ML estimates for real and hypothetical materials (not first-principles results).

Formula, Symmetry, System, Theory, Result
Lu2BeAl4GeO12, Pm, -, ML-HSE06, ε_inf 3.38
Li2Cu3Zn, R-3m, (0001) surface, ML-r²SCAN+D4, surface formation energy 1.23 J m⁻²